Values estimated by a neural network for known or invented materials (not simulated directly)

ML-r²SCAN+rVV10 run on amorphous Al-Y-O-N (cation ratio Al:Y = 81:19, N/(N+O) = 0.11) (remark: a learned potential made the glass) finished: density = 3.59 g/cm³
ML-r²SCAN+rVV10 run on amorphous Ag–Ge–Te (37 at.% Ag, 12 at.% Ge and 51 at.% Te) (remark: a learned potential made the glass) finished: density = 6.87 g/cm³
ML-r²SCAN+rVV10 run on amorphous LuHfZrOx (Lu:Hf:Zr = 46:39:15) (remark: a learned potential made the glass) finished: density = 8.77 g/cm³
ML-r²SCAN+rVV10 run on amorphous Sb–Te–Se (5 at.% Sb, 87 at.% Te and 8 at.% Se) (remark: a learned potential made the glass) finished: density = 5.72 g/cm³
ML-r²SCAN+rVV10 run on amorphous GeHfTiTaOx (Ge:Hf:Ti:Ta = 40:25:23:12) (remark: a learned potential made the glass) finished: density = 5.74 g/cm³
ML-r²SCAN+rVV10 run on amorphous Ta49Ti22Hf15Zr14 oxide (remark: a learned potential made the glass) finished: density = 6.97 g/cm³
ML-r²SCAN+rVV10 run on amorphous As49Nb40Zn11 oxide (remark: a learned potential made the glass) finished: density = 4.26 g/cm³
ML-r²SCAN+rVV10 run on amorphous Ta–In–Se (29 at.% Ta, 28 at.% In and 43 at.% Se) (remark: a learned potential made the glass) finished: density = 8.11 g/cm³
ML-r²SCAN+rVV10 run on amorphous scandium phosphorus oxide (P/(Sc+P) = 0.14) (remark: a learned potential made the glass) finished: density = 3.65 g/cm³
ML-DFT (r2SCAN) run on amorphous Ti–Co–B (37 at.% Ti, 27 at.% Co and 36 at.% B) (remark: a learned potential made the glass) finished: density = 5.90 g/cm³
ML-r²SCAN+rVV10 run on amorphous In79Sn10Mg8W3 oxide (remark: a learned potential made the glass) finished: density = 6.69 g/cm³
ML-r²SCAN+rVV10 run on amorphous Si44Se46Te10 (remark: a learned potential made the glass) finished: density = 3.39 g/cm³
ML-DFT (r2SCAN) run on amorphous Sn–Ta–B (52 at.% Sn, 42 at.% Ta and 6 at.% B) (remark: a learned potential made the glass) finished: density = 10.77 g/cm³
ML-r²SCAN+rVV10 run on amorphous Ge–Te–S (42 at.% Ge, 17 at.% Te and 41 at.% S) (remark: a learned potential made the glass) finished: density = 3.96 g/cm³
ML-DFT (r2SCAN) run on amorphous Co–Ta–Si–B (46 at.% Co, 24 at.% Ta, 12 at.% Si and 18 at.% B) (remark: a learned potential made the glass) finished: density = 10.96 g/cm³
ML-r²SCAN+rVV10 run on amorphous ZnGeGaAlOx (Zn:Ge:Ga:Al = 59:21:16:4) (remark: a learned potential made the glass) finished: density = 5.08 g/cm³